Estimates, from a fitted model

# ML-estimated bulk modulus [GPa]; ML-estimated formation enthalpy [eV/atom]; ML-estimated Debye temperature [kelvins]
AgAs₄EuFe₄ 75 -0.38 258
Zr₁.₉Nb₀.₁AlC 129 -0.77 510
Gd₂HoRh₂ 80 -0.71 180
Ru₇B₀.₂₄C₂.₇₆ 313 0.06 446
Cr2Cu2H2O9 48.6 -1.33 365
CsLi3VH7O8 27.1 -1.67 349
C₃Cr₆In₄Zr₂ 130 -0.25 378
SrH4SO6 40.8 -1.75 344
Ba₂O₃Sr 79 -2.92 317
AsH₄IO₆P₄ 16.7 -1.26 242
H₈Mo₂Na₂NiO₁₂ 34.9 -1.48 369
Na₀.₉₆Li₀.₀₄N₃ 18.5 0.06 326
TbTi₂ 70 -0.02 242
Fe₀.₉₄Al₀.₀₆F₂ 100 -2.56 430
Cd₃O₅Sr₂ [Cmmm] 112 -2.01 356
Ba2SrRuW2O11 95 -2.60 317